Machine-learning estimates, not calculations

crystal & symmetry & case & theory & remark & result \\
\hline
m-HfO$_{2}$ & - & $\mathrm{V_{Hf}}$-$\mathrm{La_{Hf}}$ associate & ML-predicted HSE06 & - & binding energy of the complex (Fermi energy at mid-gap, positive = bound) -0.21 eV \\
4H-SiC & P63mc & F on C's site next to interstitial Li & estimated HSE06 & shallow levels aren't counted & (4+/2+) CTL above the VBM 0.31 eV \\